# Approximate values from a learned model for known or invented materials

With ML-r2SCAN+rVV10 and r2SCAN, we obtain for GeSe (germanium selenide) (Pnma) an E_bind of the hole polaron of 14.8 meV.

Calculations on yttrium indium nitride (YInN2) (R-3m) with ML-r²SCAN yield an E_bind of the hole polaron of 89 meV.

With ML-r2SCAN+rVV10 and r2SCAN, we obtain for Cs3La9ZnIn6Se18S (I4/m) an E_bind of the hole polaron of 47 meV.

Calculations on B2SbAs (I-42d) with ML-r2SCAN+rVV10 and r2SCAN yield an E_bind of the hole polaron of 0.39 meV.

With ML-r2SCAN+rVV10 and r2SCAN, we obtain for intermetallic Ba3ScBi3 (C2/m) an E_bind of the hole polaron of 20.3 meV.

Calculations on CaAcTcN4 (P21/m) with ML-r²SCAN yield an E_bind of the hole polaron of 167 meV.

Calculations on Ba2CaSO6 (Fm-3m) with ML-r²SCAN yield an E_bind of the hole polaron of 321 meV.

Calculations on K2Ta2Co3O9 (C2/c) with ML-r²SCAN yield an E_bind of the hole polaron of 297 meV.

Calculations on potassium strontium phosphide (KSrP) (P-62m) with ML-r2SCAN+rVV10 and r2SCAN yield an E_bind of the hole polaron of 56 meV.

Calculations on TaLiTe (F-43m) with ML-r²SCAN yield an E_bind of the hole polaron of 9.7 meV.

With ML-r²SCAN, we obtain for intermetallic YBiAg4 (P2/c) an E_bind of the hole polaron of 9.5 meV.

Calculations on silver gallium aluminum selenide (Ag2GaAlSe4) (I-4) with ML-r²SCAN yield an E_bind of the hole polaron of 19.3 meV.

Calculations on indium rhodium tin oxide (In7RhSnO8) (F-43m) with ML-r²SCAN yield an E_bind of the hole polaron of 175 meV.

With ML-r²SCAN, we obtain for barium platinum tungsten oxide (Ba2Pt3W2O14) (P1) an E_bind of the hole polaron of 195 meV.

With ML-r2SCAN+rVV10 and r2SCAN, we obtain for strontium mercury selenide (Sr5Hg3Se8) (R-3m) an E_bind of the hole polaron of 50 meV.

Calculations on tantalum iridium gallium antimonide (Ta2Ir2GaSb) (I-42d) with ML-r²SCAN yield an E_bind of the hole polaron of 9.3 meV.